Within ML-r2SCAN+U, Ba2CeAsO6 (C2/m) (remark: without LO-TO splitting) is found to have a highest Γ-point phonon frequency of 736 cm⁻¹. Within ML-DFT-HSE06, ZrTiH4O6 (Cm) (remark: without LO-TO splitting) is found to have a highest Γ-point phonon frequency of 3562 cm⁻¹. Within ML-r2SCAN+rVV10, the cesium cadmium gold sulfide CsCdAuS2 (Cmme) (remark: without LO-TO splitting) is found to have a highest Γ-point phonon frequency of 336 cm⁻¹. Within ML-r2SCAN+rVV10, BeIn2Si5S12 (P1) (remark: without LO-TO splitting) is found to have a highest Γ-point phonon frequency of 652 cm⁻¹. Within ML-DFT-r2SCAN, the strontium zirconium lead oxide Sr2ZrPbO6 (P21/c) (remark: without LO-TO splitting) is found to have a highest Γ-point phonon frequency of 705 cm⁻¹. Fe2F5·2H2O (C2/c) was studied in ML-r2SCAN+U (remark: without LO-TO splitting), where its highest Γ-point phonon frequency equals 3656 cm⁻¹. Within ML-r2SCAN+rVV10, CuMg(OH)4 (P21/c) (remark: without LO-TO splitting) is found to have a highest Γ-point phonon frequency of 3775 cm⁻¹. the gadolinium bismuth oxide GdBi3O6 (Pa-3) was studied in ML-DFT-r2SCAN (remark: without LO-TO splitting), where its highest Γ-point phonon frequency equals 609 cm⁻¹. Within ML-DFT-r2SCAN, the Ru-Ag compound RuAg (P6322) (remark: without LO-TO splitting) is found to have a highest Γ-point phonon frequency of 242 cm⁻¹. Within ML-r2SCANh, As2TeO6 (P21/c) (remark: without LO-TO splitting) is found to have a highest Γ-point phonon frequency of 871 cm⁻¹. Within ML-DFT-r2SCAN, the barium iridium oxide Ba3Ir2O9 (P63/mmc) (remark: without LO-TO splitting) is found to have a highest Γ-point phonon frequency of 771 cm⁻¹. the magnesium gallium aluminum sulfide MgGaAlS4 (I-4) was studied in ML-DFT-r2SCAN (remark: without LO-TO splitting), where its highest Γ-point phonon frequency equals 438 cm⁻¹. the barium indium arsenide Ba3InAs3 (Cmce) was studied in ML-DFT-r2SCAN (remark: without LO-TO splitting), where its highest Γ-point phonon frequency equals 206 cm⁻¹. Within ML-r2SCAN+rVV10, barium magnesium fluoride (BaMgF4) (Cmc21) (remark: without LO-TO splitting) is found to have a highest Γ-point phonon frequency of 529 cm⁻¹. Sr4ScIn2BiSe10 (P-1) was studied in ML-r2SCAN+rVV10 (remark: without LO-TO splitting), where its highest Γ-point phonon frequency equals 252 cm⁻¹. the neodymium copper oxide NdCuO3 (Pnma) was studied in ML-DFT-r2SCAN (remark: without LO-TO splitting), where its highest Γ-point phonon frequency equals 619 cm⁻¹. La3CuAs2Te2 (P213) was studied in ML-r2SCANh (remark: without LO-TO splitting), where its highest Γ-point phonon frequency equals 189 cm⁻¹. Within ML-r2SCAN+U, the magnesium tin molybdenum oxide Mg7SnMo16O32 (I-42m) (remark: without LO-TO splitting) is found to have a highest Γ-point phonon frequency of 653 cm⁻¹. Within ML-DFT-r2SCAN, Bi4TeAs2Se3 (P21/c) (remark: without LO-TO splitting) is found to have a highest Γ-point phonon frequency of 205 cm⁻¹. dicalcium stannide (Ca2Sn) (Pnma) was studied in ML-DFT-r2SCAN (remark: without LO-TO splitting), where its highest Γ-point phonon frequency equals 211 cm⁻¹. the potassium cobalt oxide K2CoO3 (Cmce) was studied in ML-r2SCAN+U (remark: without LO-TO splitting), where its highest Γ-point phonon frequency equals 752 cm⁻¹. Within ML-DFT-r2SCAN, Ag3RuF7 (Cm) (remark: without LO-TO splitting) is found to have a highest Γ-point phonon frequency of 581 cm⁻¹. the cesium rubidium beryllium oxide Cs4Rb2Be8O11 (Cc) was studied in ML-DFT-r2SCAN (remark: without LO-TO splitting), where its highest Γ-point phonon frequency equals 1125 cm⁻¹. nickel dichromate (NiCr2O7) (Pa-3) was studied in ML-r2SCAN+U (remark: without LO-TO splitting), where its highest Γ-point phonon frequency equals 1046 cm⁻¹. Within ML-r2SCAN+U, the cadmium cobalt zirconium oxide CdCoZrO4 (P4122) (remark: without LO-TO splitting) is found to have a highest Γ-point phonon frequency of 668 cm⁻¹. Within ML-DFT-r2SCAN, BaSr2MgO4 (Cmmm) (remark: without LO-TO splitting) is found to have a highest Γ-point phonon frequency of 527 cm⁻¹. the Pt-Cu-Zn compound PtCu5Zn4 (C2/m) was studied in ML-DFT-r2SCAN (remark: without LO-TO splitting), where its highest Γ-point phonon frequency equals 239 cm⁻¹. CsCaSiTe3 (P-31m) was studied in ML-r2SCAN+rVV10 (remark: without LO-TO splitting), where its highest Γ-point phonon frequency equals 462 cm⁻¹. KBPO4F (Cc) was studied in ML-DFT-r2SCAN (remark: without LO-TO splitting), where its highest Γ-point phonon frequency equals 1275 cm⁻¹. Within ML-r2SCANh, Sr3CaSi4O12 (C2) (remark: without LO-TO splitting) is found to have a highest Γ-point phonon frequency of 1092 cm⁻¹. Within ML-DFT-r2SCAN, boron monoselenide (BSe) (P-62c) (remark: without LO-TO splitting) is found to have a highest Γ-point phonon frequency of 969 cm⁻¹. Within ML-DFT-r2SCAN, cuprorivaite (calcium copper silicate) (remark: without LO-TO splitting) is found to have a highest Γ-point phonon frequency of 1241 cm⁻¹.